Rough figures, taken from calculations and perturbed at random.

Method: approximate r2SCAN meta-GGA; property: unrelaxed interfacial separation energy per unit area; structure: a largely disordered CaZr/a-HfO₂ stack, interfacial oxygen 2 nm⁻² (remark: a learned potential made the glass); value: about 3.84 J m⁻².
Property: metastable (1+/0) donor level above the valence band; system: the P–O complex (P_Si–Oᵢ) in 4H-silicon carbide; approximate HSE06 hybrid DFT value: 2.8 eV.
The approximate HSE06 hybrid DFT data give the association energy (E_F at midgap, positive means attraction) for the Be–F complex (Be_Si–F_C) in 4H-silicon carbide (P6₃mc, #186) as 3.09 eV.
The approximate r2SCAN+rVV10 with HSE06 band edges value of the valence band step from the top layer to the bottom layer for 1L-W₀.₅Mo₀.₅Te₂/1L-In2Se3-oct (remark: unreliable, as it has next to no gap; this method failed a lab check: barrier for holes) is about -1.85 eV.
Approximate HSE06 hybrid DFT | Al on Ge's site next to interstitial F in diamond-cubic Ge (Fd-3m) | association energy (neutral pair from neutral constituents, positive means attraction) | 1.7 eV
The energy of the Si-site substitutional defect in the first atomic layer on the Si₀.₅Ge₀.₅ side, relative to the primary interface site obtained with approximate r2SCAN meta-GGA for Sb in place of Ge or Si at the interface of Si0.5Ge0.5 on Ge(001) (1.55×10¹⁴ per cm²) (remark: the alloy is an ordered stand-in) is 0.08 eV.
Approximate r2SCAN meta-GGA | substitutional Sn on the Ga or In site at the In₀.₅Ga₀.₅P/GaAs(001) heterointerface (1.56 × 10¹⁴ atoms per square centimeter) | segregation energy from bulk In₀.₅Ga₀.₅P | about -0.1 eV
The short answer is that the approximate r2SCAN+rVV10 with HSE06 band edges conduction band step from the bottom layer to the top layer for 1L-WSTe/1L-MoS₂ is 0.85 eV.
Entry for the Ge–Ge complex (Ge_Zr–Ge_Zr) in m-zirconium oxide: approximate PBE0 association energy (Ge_Zr⁰ + Ge_Zr¹⁺ -> (Ge_Zr–Ge_Zr)¹⁺, positive means attraction) = 0.5 eV.
Density functional theory with approximate HSE06 hybrid DFT puts the partitioning energy (bulk Si minus bulk Si₀.₇₅Ge₀.₂₅) for Sn in place of Ge or Si at the interface of Si on Si0.75Ge0.25(001) (1.66×10¹⁴ per cm²) (remark: the alloy is an ordered stand-in) at about 0.17 eV.
The table lists the approximate HSE06 hybrid DFT valence band step from Si to Ge for the Ge/Si(001) interface as 0.82 eV.
For the (0/2-) transition level below the conduction band for Ca on Al's site next to interstitial H in wurtzite AlN (P63mc), the approximate HSE06 hybrid DFT value is about 2.03 eV.
The approximate r2SCAN meta-GGA prediction for the migration barrier in all three dimensions of vacancy-assisted diffusion of substitutional In on Co sites in hcp cobalt is about 0.99 eV.
Here the ΔE (substituting for Ga in bulk GaAs, relative to the main interface site) for substitutional Mn on the Ga or In site at the In₀.₂₅Ga₀.₇₅As/GaAs(001) heterointerface (1.56 × 10¹⁴ atoms per square centimeter) is given by approximate HSE06 hybrid DFT as 0.21 eV.
